Rough figures, taken from calculations and perturbed at random

Q: What does approximate HSE give for Si_Al-H_i in α-aluminum oxide (remark: Si_Al–H_i(-2) has rearranged away from the named sites)?
A: The binding energy (positive if they attract) (Si_Al(-1) + H_i(-1) → Si_Al–H_i(-2)) is 1.79 eV.

Task: estimate the approximate HSE result for Mg_Hf-H_i in polar orthorhombic hafnia in Pca21, no. 29.
Answer: binding energy (positive if they attract) (Fermi level at the conduction band's bottom) 0.04 eV